1. ScAl₇N₈ (Pm), interstitial N: ML-DFT-HSE06 (remark: further charges may be stable) (0/1+) thermodynamic transition level above the valence band edge 1.85 eV
2. Hf₂N₂Se (P6₃/mmc), As substituting for Se: ML-r²SCAN with HSE06 band edges (remark: further charges may be stable) (0/1+) thermodynamic transition level above the valence band edge 0.05 eV
3. Zn₄P₆N₁₂S (I4̄3m), F substituting for S: ML-DFT-HSE06 (remark: further charges may be stable) (0/1+) thermodynamic transition level above the valence band edge 3.67 eV
4. Li₄Sr₂CaGe₂N₆ (Cm), vacant N site: ML-DD-RSH-CAM (remark: further charges may be stable) (0/1+) thermodynamic transition level above the valence band edge 3.37 eV